Surrogate-model predictions for known or invented materials (not simulated directly).

We ran ML-r2SCAN on the (010) surface plane of calcium zinc oxide (CaZn4O5) (Cmc21) and found that its ionization potential is 5.28 eV.

We ran ML-r2SCAN on the (0001) surface of Ba2OSe (P3121) and found that its ionization potential is 3.50 eV.

When the (0001) surface plane of thallium bismuth selenide (TlBiSe2) (R-3m) is calculated with ML-r2SCAN, the ionization potential is 4.29 eV.

We ran ML-r²SCAN+rVV10 on the (11-20) surface of ThTeO (R3m) and found that its ionization potential is 4.39 eV.

When the (111) surface of Rb2ScLuO4 (P2/m) is calculated with ML-r²SCAN+rVV10, the ionization potential is 3.59 eV.

We ran ML-r²SCAN+rVV10 on the (021) surface of Ba3PbTe4 (Cmcm) and found that its ionization potential is 4.58 eV.

We ran ML-r2SCAN on the (001) surface of Ag2Ba2O3 (C2/m) and found that its ionization potential is 3.81 eV.

We ran ML-r2SCAN on the (102) surface plane of thallium copper hafnium sulfide (TlCuHfS3) (Pnma) and found that its ionization potential is 4.70 eV.

When the (103) surface of Y2ThTe2O3 (I4/mmm) is calculated with ML-r2SCAN, the ionization potential is 4.03 eV.

We ran ML-r2SCAN on the (11-1) surface plane of lanthanum tungsten oxide (La2WO6) (P-1) and found that its ionization potential is 6.46 eV.

When a (11-23)-oriented Pb4O2SCl2 surface (R3) is calculated with ML-r2SCAN, the ionization potential is 5.39 eV.

When a (001)-oriented Ag2MgGeTe4 surface (I-42m) is calculated with ML-r2SCAN, the ionization potential is 5.11 eV.

We ran ML-r2SCAN on a (110)-oriented Mg2Ge3O8 surface (P-1) and found that its ionization potential is 7.41 eV.

We ran ML-r2SCAN on a (112)-oriented Mg2TeO surface (P-4m2) and found that its ionization potential is 5.29 eV.

When the (110) surface of KInI2 (I-42d) is calculated with ML-r²SCAN+rVV10, the ionization potential is 5.11 eV.

We ran ML-r2SCAN on the (110) surface plane of rubidium lanthanum oxide (Rb3LaO4) (P21/c) and found that its ionization potential is 2.43 eV.

When the (010) surface plane of sodium potassium tungsten oxide (NaK3WO5) (P-1) is calculated with ML-r2SCAN, the ionization potential is 3.61 eV.

We ran ML-PBEsol on a (211)-oriented SrLaZnRuO6 surface (F-43m) and found that its ionization potential is 4.99 eV.

When a (110)-oriented Ho2OF4 surface (C2/c) is calculated with ML-r²SCAN+rVV10 (remark: 4f levels left out), the ionization potential is 7.37 eV.

When the (131) surface of ZrNb2ON4 (Cmcm) is calculated with ML-r2SCAN, the ionization potential is 5.52 eV.

We ran ML-r²SCAN+rVV10 on the (010) surface plane of radium mercury selenide (Ra9Hg2Se9) (Cmcm) and found that its ionization potential is 3.85 eV.

We ran ML-r2SCAN on the (130) surface plane of calcium zinc oxide (Ca2ZnO3) (Immm) and found that its ionization potential is 4.15 eV.

We ran ML-r2SCAN on a (31-2)-oriented NaSr2Y2AsSe4 surface (C2/m) and found that its ionization potential is 4.19 eV.

When a (11-1)-oriented LaAlNi2As2O10 surface (C2/c) is calculated with ML-r²SCAN+U, the ionization potential is 6.72 eV.